Calculated results with some random noise added

At the approximate HSE06 level, Mg on B's site next to a vacancy of B in c-BN (remark: Mg_B–v_B can rearrange into a lower defect) shows a (-2/-3) level measured from the valence band maximum of 3.16 eV.